Surrogate-model predictions

surrogate r²SCAN+rVV10 run on VP(10-10)/PtCoO2(11-20) interface finished: work of separation per unit area = 2.7 J/m2
surrogate r²SCAN+rVV10 run on YTaO4(001)/GdGaO3(100) interface finished: work of separation per unit area = 1.97 J/m2
surrogate r²SCAN+rVV10 run on Pt3Si(110)/RbHoSe2(10-14) interface (remark: this method failed a lab check: work of separation) finished: work of separation per unit area = 1.16 J/m2
surrogate r²SCAN+rVV10 run on NbC(100)/FePt(001) interface finished: work of separation per unit area = 3.65 J/m2
surrogate r²SCAN+rVV10 run on TiB2(0001)/MgB9N(01-15) interface (remark: this method failed a lab check: work of separation) finished: work of separation per unit area = 5.2 J/m2
surrogate r²SCAN+rVV10 run on LaRu2(111)/LaCd(100) interface finished: work of separation per unit area = 2.64 J/m2
surrogate r²SCAN+rVV10 run on Pt3Sn(111) on a VN(001) substrate (remark: this method has passed no lab check, and failed one on pairs that react) finished: interface separation energy = 1.73 J/m2
surrogate r²SCAN+rVV10 run on Cu(100)/Pb2ZrTiO6(110) [perovskite (100)] interface (remark: this method failed a lab check: work of separation) finished: work of separation per unit area = 1.41 J/m2
surrogate r²SCAN+rVV10 run on Bi2Al4O9(001)/Zn3P2(001) interface finished: work of separation per unit area = 0.71 J/m2
surrogate r²SCAN+rVV10 run on Pd3S(111)/Nb(110) interface finished: work of separation per unit area = 4.12 J/m2
surrogate r²SCAN+rVV10 run on Fm-3m Pd(111) on P63/mmc Ti3Al(0001) finished: work of separation per unit area = 5.39 J/m2
surrogate r²SCAN+rVV10 run on Zr(0001) on a NbB(111) substrate (remark: this method has passed no lab check, and failed one on pairs that react) finished: interface separation energy = 4.53 J/m2